Calculated results with some random noise added

compound, space group, case, functional, remark, result
stannic oxide (SnO₂), "P4₂/mnm, no. 136", "phosphorus diffusing interstitially, rutile, q = +3", approximate HSE06, "At the lowest form or the saddle a carrier is only weakly bound, and spreads over much of the supercell", migration barrier height along [0 0 1] 2 eV
ZnSe, F-43m, "Ag migration by the interstitial mechanism, zinc-blende, charge +1", approximate r2SCAN, -, migration barrier in all three dimensions 0.16 eV
Al2O3, C2/m, "Cl migration by the vacancy mechanism, θ-phase, on O's site, paired with a vacancy of O, charge +1", approximate HSE06, At the highest saddle the closed shell isn't the lowest electronic state, migration barrier height along [0 1 0] 4.93 eV
zinc telluride (ZnTe), "F4̄3m, no. 216", "oxygen diffusing interstitially, zinc-blende, q = -2", approximate HSE06, -, migration barrier in all three dimensions 2.25 eV
indium gallium zinc oxide (InGaZnO₄), "P2/m, no. 10", "bromine diffusing interstitially, ordered crystalline, q = +1", approximate HSE06, -, migration barrier height along [0 1 0] 1.31 eV
carborundum (SiC), "P6₃mc, no. 186", "migration of the S_Si–V_Si pair, 4H, q = -2", approximate HSE06, -, Em in the (0 0 1) plane 4.7 eV